Predictions of a model fitted to DFT for possibly hypothetical materials (not calculations).

We ran ML-r2SCAN meta-GGA on Zn3MnPd2SbSn2 in Amm2 and found that its solar-weighted absorptance of an optically thick sample is 36.9 %.
When SnPdSe4 in C2/m is calculated with ML-r2SCAN+rVV10, the solar-weighted absorptance of an optically thick sample is 51.0 %.